Predictions of a model fitted to DFT (not first-principles results)

monoclinic LiDy$_{5}$Mo$_{2}$O$_{12}$ (space group Cm, No. 8); ML-r2SCAN+U; E$_{form}$: -3.31 eV/atom
Fm-3m Pd(100) on Pm-3m SrTiO3(100); ML-r2SCAN+rVV10 (remark: this method failed a lab check); interfacial work of separation: 1.66 J/m²
(010)-oriented monoclinic C$_{5}$H$_{5}$N$_{5}$ surface (space group P2$_{1}$/c, No. 14), from the bulk band edges; ML-r2SCAN+rVV10; ionization potential (IP): 6.46 eV
triclinic Sr$_{2}$CoIrO$_{6}$ (space group P$\bar{1}$, No. 2); ML-r2SCAN+U; E$_{form}$: -2.04 eV/atom
hexagonal manganese (Mn) (space group P6$_{3}$/mmc, No. 194), single tin impurity atom; ML-r2SCAN+rVV10; ΔH$_{sol}$ (elemental solute reference): -0.08 eV
Au (111) [Fm$\bar{3}$m]/K$_{2}$SiF$_{6}$ (111) [Fm$\bar{3}$m] contact; ML-r2SCAN+rVV10 with HSE06 band edges (remark: this method failed a lab check); electron injection barrier: 5.24 eV
largely disordered Cd$_{3}$Al in contact with a-ZrO$_{2}$, interfacial oxygen 4.5 nm⁻²; ML-r2SCAN (remark: a learned potential made the glass; this method failed a lab check); EWF: 4.10 eV
tetragonal W$_{2}$RhPd (space group I4/mmm, No. 139); ML-r2SCAN; E$_{form}$: -0.02 eV/atom